Neither calculated nor measured, every value below is a machine-learned model's estimate of what the named method would find. Some random noise has been added.

Property: binding energy of the complex (neutral pair from neutral constituents, energy cost of separating the pair); system: Cu on B's site next to S on As's site in zinc-blende BAs; estimated DFT-HSE06 value: about 2.36 eV.
The entry for the tungsten adatom paired with a single copper adatom at nearest-neighbour distance in ML WS<sub>2</sub> records the estimated DFT-HSE06 neutral-pair binding energy (positive when the pair is more stable than its separate neutral parts) as 0.41 eV.
Turning to the Ti<sub>3</sub>Pd<sub>5</sub>/Si(110) heterointerface hosting arsenic on the Si sublattice (remark: an idealized interface), the estimated DFT-r2SCAN dopant segregation energy (positive if the dopant prefers the semiconductor interior to every interface site) amounts to -0.8 eV.
Result for Fe(110) bonded to RuSi(110) with chromium at an areal density of 4.2 nm^-2 in between (remark: not checked against measurements), estimated DFT-r2SCAN level, relaxed separation work (lower of the values for leaving the impurity on the film or on the substrate): 4.4 J m⁻².
According to estimated DFT-HSE06, the binding energy (positive if they attract) (between neutral defects) for Br on Si's site next to Pd on Si's site in diamond cubic Si (Fd-3m) equals 2.32 eV.
The estimated DFT-HSE06 prediction for the sequential binding energy (energy with which the preformed neutral cluster holds one further neutral interstitial) of an interstitial hydrogen atom added to a complex of one vacancy and three Zn on adjoining lattice sites in Ge is 1.99 eV.
Estimated r²SCAN+rVV10 puts the separation energy per unit area (after relaxation, impurity kept on the side that minimizes the energy) for Co(0001)/SrO-terminated SrTiO<sub>3</sub>(001) with carbon impurities at 5.3e14 cm⁻² between film and substrate (remark: this method failed a lab check: a work of adhesion's change between two substrates) at about 1.4 J m⁻².
